Estimates for ideal, clean interfaces

body-centered cubic Nb(110)/monoclinic Gd₃BiO₃(100)
functional: estimated r2SCAN+rVV10
remark: this method failed a lab check: work of separation
work of separation: 2.68 J/m²